Machine-learning estimates, not calculations

estimated r2SCAN+rVV10 gives I4/mmm Y2BiO2 (101) with a Pnma TiSi (110) overlayer a work of separation of 1.37 J m-2.
estimated r2SCAN+rVV10 gives F-43m SiC (110) with a P2_1/m TaSe3 (001) overlayer (remark: this method failed a lab check: work of separation) a work of separation of 0.98 J m-2.
estimated r2SCAN+rVV10 predicts that Li (110) in contact with MoSi-terminated Mo3Si (001) (remark: this method has passed no lab check, and failed one on pairs that react) has a work of separation of 2.12 J m-2.
estimated r2SCAN+rVV10 predicts that R-3m Sr3V2O8 (01-12) with a Pm-3m NdCd (110) overlayer (remark: this method failed a lab check: work of separation) has a work of separation of 1.54 J m-2.